Approximate values from a learned model (not calculations).

crystal  space group  system  functional  remark  result
amorphous silicon aluminum boron oxide (Si0.56Al0.26B0.18O1.78)  -  -  ML-r²SCAN+rVV10  a learned potential made the glass  density 2.27 g/cm³
ordered FeAs1.5P0.5  Pm  -  ML-PBE0  -  estimated band gap 1.54 eV
NiSi2(111) on BaSnO3(100)  -  -  ML-r²SCAN+rVV10 with HSE06 band edges  this method failed a lab check  electron barrier -0.52 eV
Fe3Ca3Te2O12  Ia-3d  -  ML-r²SCAN+rVV10  -  estimated band gap 0.14 eV
Rh4Ag2CsO12  R3  -  ML-r2SCAN  -  formation energy -0.71 eV/atom
Cd(0001) bonded to MgAl2O4(001)  -  -  ML-r²SCAN+rVV10 with HSE06 band edges  -  electron barrier 3.00 eV
CuYC (10-1)  C2/m  -  ML-r2SCAN  -  surface energy 1.18 J/m2
Ag2Mg5Ba (010)  Immm  -  ML-r2SCAN  -  work function 3.24 eV
VW2F12  P-1  -  ML-r²SCAN+U+rVV10 and HSE06  -  static dielectric constant 5.27
Al0.25Ga0.75P/GaP0.25Sb0.75, coherently strained to (001)-oriented GaP  -  -  ML-HSE06 + spin-orbit coupling  this method failed a lab check  electron barrier from the first layer into the second -0.26 eV
InAgSe2  I-42d  V_Se  ML-r²SCAN with HSE06 band edges  further charges may be stable  transition level above valence band (0/-1) 1.05 eV
ordered Ga0.25Al0.75N  Pmn2_1  Fe_Ga  ML-DD-RSH-CAM  further charges may be stable  transition level above valence band (0/-1) 3.64 eV
GaAs(110) covered by InAs(110)  -  -  ML-r²SCAN+rVV10  this method failed a lab check  work of separation 1.18 J/m²
Sc(10-10) contact to ML MoSSe (S side down)  -  -  ML-r²SCAN+rVV10  -  unrelaxed work of separation 4.03 J/m²
amorphous La-Hf-O (cation ratio La:Hf = 77:23)  -  -  ML-r²SCAN+rVV10  a learned potential made the glass  Young's modulus 88 GPa
Mg4Bi2SbNO12  R3  -  ML-r²SCAN+U, with HSE06's ε∞  -  static dielectric constant 16.5